README: all listed values are machine-learned estimates of what the stated method would give and should not be cited as calculations or measurements. Some random noise has been added.

The short answer is that the ML-HSE06 hybrid DFT binding energy (positive if they attract) (between neutral defects) for the Sn_Al–O_i complex in theta-aluminium oxide is 3.1 eV.
For reference, the ML-r2SCAN meta-GGA interface segregation energy (lowest-energy interface site minus semiconductor bulk site) for substitutional Zn located at the SiGe(110)/Mn₅Ge₃ boundary (remark: an idealized interface) is about -1.22 eV.
[ML-HSE06 hybrid DFT] The complex binding energy for neutral pair from neutral constituents (energy released on pairing) for a complex of a substitutional sulfur impurity and the manganese interstitial (S(Si)–Mn(i)) in elemental silicon-I is 0.9 eV.
The ML-HSE06 hybrid DFT result for the total binding energy (neutral cluster relative to all its separate neutral parts, positive if bound) of the vacancy-centred Ga3AlV cluster in Ge (germanium) is 2.1 eV.
